Estimated by a model fitted to DFT

TaB₂ (0001) [P6/mmm]/YSi₂ (101̄1) [P6/mmm] interface; ML-predicted r2SCAN+rVV10; work of separation 3.94 J/m²
LuMg (100) [Pm3̄m]/Sr₃As₄ (110) [Fdd2] interface; ML-predicted r2SCAN+rVV10 (remark: this method failed a lab check: work of separation); work of separation 2.7 J/m²
Cmcm V2B3(010) on P-3m1 MgAl2C2(0001); ML-predicted r2SCAN+rVV10 (remark: this method failed a lab check: work of separation); work of separation 3.12 J/m²
Ta₅Ge₃ (110) [I4/mcm]/Pt (111) [Fm3̄m] interface; ML-predicted r2SCAN+rVV10; work of separation 5.22 J/m²